Surrogate-model predictions

Within ML-estimated r²SCAN+rVV10, P6222 NbGe2(0001) on Fm-3m GeTe(110) (remark: this method failed a lab check: work of separation) is found to have a work of separation of 1.6 J m⁻².
MoO3 (100)/cubic ZnS (100) was studied in ML-estimated r²SCAN+rVV10, where its work of separation equals 0.6 J m⁻².
Within ML-estimated r²SCAN+rVV10, ZrN (100)/TaN (11-20) [P-6m2] is found to have a work of separation of 2.5 J m⁻².
DyH2 (111)/AgInSe2 (101) was studied in ML-estimated r²SCAN+rVV10 (remark: this method failed a lab check: work of separation), where its work of separation equals 1.4 J m⁻².